Estimates, from a fitted model

# ML-estimated volume per atom V₀ [Å³]; ML-estimated coefficient of thermal conductivity [W/(m K)]; ML-estimated Young's modulus [GPa]
Pr4V5Si4O22, 11.65 3.49 190
AuCdGe3Pt3Sc3, 17.42 8.8 140
FePd5S6O24, 13.63 4.72 44
CaMnWO6, 12.16 3.44 140
HoZnB5O10, 8.94 5.7 240
MgV, 17.51 30.7 100
Hf2NiO6 (No. 15), 10.85 5.2 240
EuCuBiSe3 (Pnma), 25.6 0.70 51
NiAl2H24C6I4N6, 12.76 1.81 18
Zn0.56Cd0.44Se, 25.0 3.22 59
Hf0.9W5.1CCl16, 26.0 1.28 23
RbAsSO3F7, 15.54 0.87 17
TeAsBr9, 34.0 0.53 14
V2CdCu3Si2O13, 12.04 2.35 110
LaCCo2Cl (No. 11), 16.15 2.57 110
CaH7C6Br2NO, 13.07 1.57 16